Rough figures, taken from calculations and perturbed at random.

The approximate HSE06 result for the migration barrier within the (0 0 1) plane of interstitial Co diffusion in wurtzite ZnO (P6_3mc, doubly positive, unpaired electrons: 3) is about 0.5 eV.
Applied to interstitial Hf diffusion in wurtzite GaN (P6_3mc, net charge +4) (remark: In r2SCAN a form with the displaced host atom further from the guest, or the host further rearranged, lies up to 0.2 eV below the lowest compact form), approximate HSE06 gives the migration barrier within the (0 0 1) plane as 1.71 eV.
For interstitial B diffusion in β-Ga2O3 (C2/m, triply positive), we find the approximate HSE06 ΔEm ([0 1 0] direction) to be 0.32 eV.
This section concerns interstitial Ru diffusion in ordered zinc-blende GaInAs2 (P-4m2, doubly positive) (remark: At the highest saddle the closed shell isn't the lowest electronic state; If the spin changes on the way, to 2 unpaired electrons, the barrier in r2SCAN could be as low as 0.74 eV; If the spin changes on the way, to 2 unpaired electrons, the barrier in HSE06 could be as low as 0.81 eV), whose migration barrier within the (0 0 1) plane in approximate r2SCAN is about 0.68 eV.
Property: migration barrier within the (0 0 1) plane; system: interstitial Mo diffusion in 4H-SiC (P6_3mc, singly positive, unpaired electrons: 1); approximate HSE06 value: 3.54 eV.
Applied to interstitial Ti diffusion in β-Si3N4 (P6_3/m, doubly positive, unpaired electrons: 2), approximate r2SCAN gives the ΔEm ([0 0 1] direction) as about 1.27 eV.
The entry for Mo migration by the interstitial mechanism in BN (P63/mmc, hexagonal, charge +2, unpaired electrons: 2) records the approximate HSE06 migration barrier within the (0 0 1) plane as 1.58 eV.
